{"compound": "Cs10As2S8IAt3 (010)", "space_group": "#8", "method": "ML-DFT (r2SCAN)", "surface energy per unit area [J m⁻²]": 0.16}
{"compound": "Cs7NaAs4O10 (001)", "space_group": "#8", "method": "ML-r2SCAN+rVV10", "surface energy per unit area [J m⁻²]": 0.26}